Estimated by a model fitted to DFT

Si2N2O [Cmc21], Be on Si's site next to Ti on Si's site / ML-estimated HSE06 / Eb (Be_Si^+ + Ti_Si^0 ⇌ (Be_Si–Ti_Si)^+, positive means attraction): 0.5 eV